| crystal | symmetry | method | result |
|---|---|---|---|
| Au₃MgO₆PtSc | P6₃22 | ML-r²SCAN | stiffness coefficient c13 106 GPa |
| As₃Be₄Ge₉Mg₁₂ | Cc | ML-r²SCAN | total solar absorptance of an opaque surface 56.0 % |
| La₂O₇PtSr₂ | P3̄m1 | ML-r²SCAN | vibrational Helmholtz free energy at 1000 K -289 meV per atom |
| BaSiTeSe2 | Pnma | ML-r²SCAN | bulk modulus B 29 GPa |